Surrogate-model predictions for known or invented materials (not first-principles results).

With ML-DFT (r2SCAN), we obtain for hexagonal HgZr4C3 (P63/mmc) a product of resistivity and electron mean free path along the least favourable axis of 69 ×10⁻¹⁶ Ω m².
Calculations on monoclinic Zn2Pt2Sc (Cm) with ML-DFT (r2SCAN) yield a product of resistivity and electron mean free path along the least favourable axis of 19.4 ×10⁻¹⁶ Ω m².
With ML-DFT (r2SCAN), we obtain for CuInGaO4 (R3m) a product of resistivity and electron mean free path along the least favourable axis of 326 ×10⁻¹⁶ Ω m².
With ML-DFT (r2SCAN), we obtain for tetragonal InPd5LaB2 (P4/mmm) a product of resistivity and electron mean free path along the least favourable axis of 18.2 ×10⁻¹⁶ Ω m².
Calculations on tetragonal Ru3Sc2Sr (P4/mmm) with ML-DFT (r2SCAN) yield a product of resistivity and electron mean free path along the least favourable axis of 15.8 ×10⁻¹⁶ Ω m².
Calculations on Ca2Pt3ZrSi4 (P-4m2) with ML-DFT (r2SCAN) yield a product of resistivity and electron mean free path along the least favourable axis of 62 ×10⁻¹⁶ Ω m².
With ML-DFT (r2SCAN), we obtain for rhombohedral PtSr2NiO6 (R3m) a product of resistivity and electron mean free path along the least favourable axis of 50 ×10⁻¹⁶ Ω m².
Calculations on rhombohedral Al7Rh2Y3 (R-3m) with ML-DFT (r2SCAN) yield a product of resistivity and electron mean free path along the least favourable axis of 21.9 ×10⁻¹⁶ Ω m².
Calculations on tetragonal CuIn2V (I4/mmm) with ML-DFT (r2SCAN) yield a product of resistivity and electron mean free path along the least favourable axis of 39.0 ×10⁻¹⁶ Ω m².
With ML-DFT (r2SCAN), we obtain for Sc4IrCu3 (Pmm2) a product of resistivity and electron mean free path along the least favourable axis of 26.0 ×10⁻¹⁶ Ω m².
With ML-DFT (r2SCAN), we obtain for orthorhombic Sc2IrY (Cmcm) a product of resistivity and electron mean free path along the least favourable axis of 27.6 ×10⁻¹⁶ Ω m².
Calculations on HfCrSi2 (P4/mmm) with ML-DFT (r2SCAN) yield a product of resistivity and electron mean free path along the least favourable axis of 26.7 ×10⁻¹⁶ Ω m².
With ML-DFT (r2SCAN), we obtain for tetragonal GaHg3Ir12 (P4/mmm) a product of resistivity and electron mean free path along the least favourable axis of 17.9 ×10⁻¹⁶ Ω m².
Calculations on monoclinic Mn21Ge3Ir2 (Cm) with ML-DFT (r2SCAN) yield a product of resistivity and electron mean free path along the least favourable axis of 40.2 ×10⁻¹⁶ Ω m².
Calculations on orthorhombic Ni8Mg2As (Immm) with ML-DFT (r2SCAN) yield a product of resistivity and electron mean free path along the least favourable axis of 18.5 ×10⁻¹⁶ Ω m².
Calculations on rhombohedral Ti3HfBaSe8 (R-3m) with ML-DFT (r2SCAN) yield a product of resistivity and electron mean free path along the least favourable axis of 440 ×10⁻¹⁶ Ω m².